Surrogate-model predictions

ML-predicted r2SCAN+rVV10 predicts that a cubic TaN(100)/LuN(100) stack (remark: this method failed a lab check: work of separation) has a work of separation of 1.29 J/m².
ML-predicted r2SCAN+rVV10 predicts that a Zr(0001)/SrIn2P2(0001) stack (remark: this method failed a lab check: work of separation) has a work of separation of 2.58 J/m².
ML-predicted r2SCAN+rVV10 predicts that a cubic ZnS(111)B/AlP(111)B stack has a work of separation of 0.52 J/m².
ML-predicted r2SCAN+rVV10 predicts that an Er(0001)/Yb(110) stack has a work of separation of 1.87 J/m².
ML-predicted r2SCAN+rVV10 gives a Ti(0001)/Ti3O(0001) stack a work of separation of 4.69 J/m².
ML-predicted r2SCAN+rVV10 predicts that a CoPt(101)/Lu(0001) stack has a work of separation of 4.26 J/m².
ML-predicted r2SCAN+rVV10 predicts that a RbTmO2(10-14)/MoSe2(0001) stack has a work of separation of 0.39 J/m².
ML-predicted r2SCAN+rVV10 gives a Zr5Al3C(10-11)/BaCu2Se2(001) stack (remark: this method failed a lab check: work of separation) a work of separation of 3.18 J/m².
ML-predicted r2SCAN+rVV10 gives a V5Si3(110)/Mo5Si3(100) stack a work of separation of 4.87 J/m².
ML-predicted r2SCAN+rVV10 gives a ZnSe(110)/ThS2(100) stack a work of separation of 0.39 J/m².
ML-predicted r2SCAN+rVV10 gives R-3m PtCoO2(01-12) on I4/mmm Bi2O2Te(103) (remark: this method failed a lab check: work of separation) a work of separation of 1.14 J/m².
ML-predicted r2SCAN+rVV10 gives a Si(100)/SnTe(110) stack a work of separation of 1.14 J/m².